According to ML-r²SCAN+rVV10, melt-quenched amorphous silicon boron lanthanum oxynitride (B/(Si+B+La) = 0.14, La/(Si+B+La) = 0.07, N/(N+O) = 0.13) (remark: a learned potential made the glass) has a ΔE_f of -2.7 eV/atom.

At the ML-r²SCAN+rVV10 with HSE06 band edges level, the tetragonal KN3(112)/cubic Li2S(111) heterointerface shows a valence band discontinuity ΔE_v (positive if higher in the film) of -1.0 eV.

According to ML-r2SCAN, Nb in Pt at 600 K has a grain boundary segregation free energy of -0.1 eV.

At the ML-HSE06 level, Pt_C in ScAlCTe [Pna21, no. 33] (remark: further charges may be stable) shows an acceptor ionization energy (0/-1) of 1.3 eV.

According to ML-r2SCAN, BiRuAl5 [P4/mmm] has a bulk modulus B of 87 GPa.

At the ML-r2SCAN level, RbKIn2O2 [Cm, no. 8] shows a hole effective mass m_p* of 0.9 m0.

According to ML-r2SCAN, V_Hf× in SrHf7Pd8Ge8 [F-43m, no. 216] (Hf-rich) has an E_f of 3.4 eV.

At the ML-r²SCAN+rVV10 with HSE06 band edges level, the tetragonal TeO2(100)/fluorite CaF2(111) heterointerface, coincidence cell 2 shows a valence band discontinuity ΔE_v (positive if higher in the film) of 3.0 eV.

At the ML-r2SCAN level, ScTiCo [P63/mmc] shows a ΔH_f of -0.1 eV/atom.

According to ML-r2SCAN, the Fe5Si3–Ge(001) interface has an areal energy density of the interface of 1.9 J/m².

According to ML-r2SCAN, a (310)-oriented Pa3N4 surface [I-43d, no. 220] has a surface energy σ of 1.4 J/m².

According to ML-r²SCAN+rVV10, melt-quenched amorphous Ge0.07As0.21Sb0.72 (remark: a learned potential made the glass) has a ΔE_f of 0.1 eV/atom.

According to ML-r2SCAN, RaSrAl4O8 [P1] has an optical dielectric constant calculated with r2SCAN of 2.9.

According to ML-r²SCAN+rVV10, a (100)-oriented Sr4Pd surface [P2/m, no. 10] has a work function Φ of 2.7 eV.

At the ML-r²SCAN with HSE06 band edges level, Li_Ag in Li8Ag4SbAs3 [Cmm2, no. 35] (growth conditions giving the lowest defect formation energy) (remark: further charges may be stable) shows a defect formation energy E^f for a mid-gap Fermi level of 0.0 eV.

According to ML-PBEsol, a (101)-oriented Mg2HfPd3 surface [P4/mmm, no. 123] has a surface energy σ of 1.5 J/m².